Estimates, from a fitted model

# ML-estimated thermal conductivity k [W/(m K)]; ML-estimated average atomic volume [Å³ per atom]; ML-estimated bulk modulus B [GPa]
Si3Pb2S2, 8.4 23.2 45.1
Zn0.66Cd0.34S, 5.1 21.4 71
LiAgS, 1.16 17.51 54
LiBiTe2, 0.70 28.9 30.4
Co1.022Cu0.01Nb3S6, 3.63 17.07 92
Cd4GdAl3O10, 2.47 12.46 148
Te2WS7, 1.68 24.6 21.1
Fm-3m RbBiTe2, 0.65 38.0 27.7
Cs3Y2F6Cl3, 1.26 24.2 30.4
PtSb3, 5.4 25.2 111
ZrFeSb, 9.2 18.64 118
Sr2Co0.3Fe0.7Te0.89O6, 2.88 12.47 150
Fe0.6Yb1.4Si2O7, 4.25 12.07 141
Al0.32In0.68P, 11.4 23.7 76
SbSCl, 1.24 25.1 24.3
Hg0.34Cd0.66Te, 1.09 33.5 40.1
BeCr2CoS5, 2.95 15.94 83
Yb1.12Ir0.931Pt0.049As0.9, 3.41 18.94 137
BeAl1.99Cr0.01O4, 31.2 8.13 246
ZrBi4O8, 1.03 15.43 73
Ti2IrCl11, 1.11 25.5 12.7
HoOs4Pt12, 14.6 15.57 275
Er6Te2Pt, 2.88 26.4 68
Cu3TaS3.95Se0.05, 3.48 20.1 44.7
Na0.95K0.05F, 9.7 12.86 46.5
P4/nmm CaBiPbS3F, 0.95 23.1 49.5
YAs2, 5.3 21.8 76
Pb0.49Ba0.51Cl2, 0.55 29.4 28.6
Pb0.7Ge0.3S, 0.60 25.0 38.9
Nd2Sb7Cu12, 13.7 18.06 87
Fm-3m Cd0.81Zn0.19O, 4.28 12.39 154
P4/nmm CuInTeO, 3.38 18.57 61